Rough figures, taken from calculations and perturbed at random.

This section concerns GaSe on GeSe, whose electron barrier from the lower sheet into the upper in approximate r2SCAN+rVV10 with HSE06 band edges is about -0.4 eV.
Method: approximate r2SCAN meta-GGA; property: vacancy formation energy; structure: Nb migration by the vacancy mechanism in Ti (P63/mmc, hcp, on Ti's site, paired with a vacancy of Ti); value: 2.75 eV.
According to approximate r2SCAN (VASP, relaxed, spin orbit: False), the shift of the electron barrier for In for Si in plane 2 (site 3, with 1 Hf and 4 Si as neighbours) at a contact of amorphous Hf0.50Si0.50 on Si, sample 4 equals about 0.16 eV.
Method: approximate r2SCAN meta-GGA; property: segregation energy at the deepest site; structure: Fe-doped Cu at 450 K; value: -0.03 eV.
The entry for a Ni2B(101)/CuAl2(101) junction records the approximate r2SCAN+rVV10 work of separation as 4.29 J/m².
The value we adopt for the approximate HSE06 hybrid DFT energy relative to the main interface site (in place of Ga, in the fourth atomic layer of GaAs) of Si_Al or Si_Ga at the AlAs/GaAs(001) interface (1.56×10¹⁴/cm²) is 0.1 eV.
Turning to crystalline TaN on amorphous HfSiO4 (remark: a learned potential made the glass), the approximate r2SCAN meta-GGA unrelaxed work of separation amounts to 0.8 J/m².
[approximate r2SCAN (VASP, relaxed)] The segregation energy from the bulk for Se for Si in plane 4 (site 1, with 1 Ge and 3 Si as neighbours) at a contact of amorphous Ti0.33(Si,Ge)0.67 on Si0.5Ge0.5, sample 4 is -0.20 eV.
Approximate r2SCAN meta-GGA predicts the free energy of segregation to grain boundaries for S in an hcp Co matrix (T = 700 K) to be about -0.20 eV.
Note that the approximate r2SCAN meta-GGA segregation energy (from the interior of Si) for the Si0.75Ge0.25/Si(110) heterojunction with Be on an interfacial Ge or Si site (1.19×10¹⁴/cm²) (remark: the alloy is an ordered stand-in) is -0.26 eV.
Approximate HSE06 hybrid DFT predicts the binding energy (positive if they attract) (between neutral defects) for B at the Si position adjacent to B at the Si position in alpha-quartz SiO2 (P3221, No. 154) (remark: the host may rearrange around B_Si–B_Si(0)) to be 2.53 eV.
In the case of V_W-mediated Mg_W diffusion in W, the top of the highest hop in which the guest moves from approximate r2SCAN meta-GGA is about 0.52 eV.
For the segregation energy from the bulk of a substitutional indium impurity at the a-Ti0.50(Si,Ge)0.50-on-Si0.5Ge0.5 contact (sample 9, atomic plane 3, Si site 1, first shell of 2 Ge and 2 Si), approximate r2SCAN (VASP, relaxed, spin orbit: False) yields about -0.75 eV.
The lowest energy found relative to the nearest pair (charge +1, 3.74 Å apart) that approximate r2SCAN meta-GGA assigns to Sn at the Ga position adjacent to As at the N position in GaN is about -0.32 eV.
The table lists the approximate r2SCAN meta-GGA segregation energy (from the interior of Ge) for Se in place of Ge or Si at the interface of Ge on Si(110) (0.8×10¹⁴ per cm²) as about 0.04 eV.
In this work, the segregation energy (from the interior of GaAs) for interstitial copper at the interface of GaAs grown on (110)-oriented germanium (1.46×10¹⁴/cm²) (remark: another sort of site lies lower) at the approximate r2SCAN meta-GGA level is about -0.27 eV.
Turning to arsenic occupying the phosphorus site at the boundary between the In0.5Al0.5P layer and the underlying In0.5Ga0.5P(001) (1.55×10¹⁴/cm²), the approximate r2SCAN meta-GGA energy relative to the main interface site (in place of P, in the interior of In0.5Al0.5P) amounts to 0.05 eV.
